Estimates, from a fitted model

# ML-estimated enthalpy of formation from the elements of Sm6Am4O15: -3.7 eV per atom